1. Ga6GeTe10 (C2, #5): ML-r²SCAN optical dielectric constant calculated with r2SCAN 10.0